Rough figures, taken from calculations and perturbed at random.

The value we adopt for the approximate DFT-HSE06 metastable donor ionization energy (+/0) of the Be-Mg pair (Be<sub>Ga</sub>–Mg<sub>Ga</sub>) in wurtzite GaN (P6<sub>3</sub>mc) (remark: the host may rearrange around Be_Ga–Mg_Ga(+1)) is 3.3 eV.
Method: approximate DFT-HSE06; property: metastable (2+/+) thermodynamic transition level below the conduction band edge; structure: the Ag-N pair (Ag<sub>Zn</sub>–N<sub>O</sub>) in wurtzite ZnO; value: about 0.8 eV.
At the approximate DFT-HSE06 level, the metastable (−/2−) thermodynamic transition level below the conduction band edge for the Ge-O pair (Ge<sub>Al</sub>–O<sub>N</sub>) in wurtzite AlN is 0.5 eV.
Evaluating the metastable (0/−) thermodynamic transition level below the conduction band edge for the Na-vacancy pair (Na<sub>Zn</sub>–V<sub>O</sub>) in zincite (ZnO) with approximate DFT-HSE06 gives about 0.89 eV.
Turning to Sn on Hf's site next to interstitial O in monoclinic HfO2 (P21/c), the approximate DFT-HSE06 metastable (0/−) thermodynamic transition level below the conduction band edge amounts to 2.70 eV.
Note on the Mg-Nb pair (Mg<sub>Ti</sub>–Nb<sub>Ti</sub>) in antiferrodistortive TiSrO<sub>3</sub> (remark: sensitive to the host's soft mode; the perfect host can distort, which the reference lacks): metastable (0/−) thermodynamic transition level below the conduction band edge with approximate DFT-HSE06 is 3.0 eV.
Estimated metastable donor ionization energy (+/0) for substitutional N on the O site (N<sub>O</sub>) in ZrHfO<sub>4</sub> (Pc, atomically ordered alloy) (approximate DFT-HSE06): 4.0 eV.
When the Si-O pair (Si<sub>Hf</sub>–O<sub>i</sub>) in monoclinic HfO<sub>2</sub> (P2<sub>1</sub>/c) is treated with approximate DFT-HSE06, the metastable (0/−) thermodynamic transition level below the conduction band edge is about 2.77 eV.
For Si on Hf's site next to a vacancy of O in HfSiO4 (I41/amd), the metastable (2+/+) thermodynamic transition level below the conduction band edge at the approximate DFT-HSE06 level of theory is about 3.27 eV.
For a system consisting of the C-H pair (C<sub>O</sub>–H<sub>i</sub>) in ZrHfO<sub>4</sub> (Pc, atomically ordered alloy), the approximate DFT-HSE06 metastable (3+/2+) thermodynamic transition level below the conduction band edge is 2.54 eV.
